formula & functional & remark & result \\
\hline
a-Te-O-N (N/(N+O) = 0.36) & ML-r²SCAN & a learned potential made the glass & predicted electronic gap counting tail states 1.76 eV \\
amorphous Ge10As8Te82 & ML-HSE06 & a learned potential made the glass & predicted band gap excluding tail states 1.22 eV \\
a-Si-Sc-O-N (cation ratio Si:Sc = 82:18, N/(N+O) = 0.32) & ML-r²SCAN & a learned potential made the glass & predicted electronic gap counting tail states 3.21 eV \\
a-Ta0.46Al0.42Si0.12Ox & ML-r²SCAN & a learned potential made the glass & predicted electronic gap counting tail states 3.77 eV \\
amorphous Sb15Ge21Ga11Te48Se5 & ML-HSE06 & a learned potential made the glass & predicted band gap excluding tail states 1.36 eV \\
a-SiSrOx (Si:Sr = 82:18) & ML-HSE06 & a learned potential made the glass & predicted electronic gap counting tail states 5.44 eV \\
amorphous Si55Ge8S37 & ML-r2SCAN+D3 & a learned potential made the glass & predicted band gap excluding tail states 1.78 eV \\
a-Ta0.59Si0.41Ox & ML-HSE06 & a learned potential made the glass & predicted electronic gap counting tail states 4.96 eV \\
a-Si-Y-Ta-O-N (cation ratio Si:Y:Ta = 83:12:5, N/(N+O) = 0.21) & ML-r²SCAN & a learned potential made the glass & predicted electronic gap counting tail states 3.34 eV \\
amorphous Ge38Sb3Te34Se25 & ML-r2SCAN+D3 & a learned potential made the glass & predicted band gap excluding tail states 1.11 eV \\
a-As–Te (55 at.% As and 45 at.% Te) & ML-HSE06 & a learned potential made the glass & predicted band gap excluding tail states 1.36 eV \\
amorphous Si13Se55Te32 & ML-HSE06 & a learned potential made the glass & predicted band gap excluding tail states 1.79 eV \\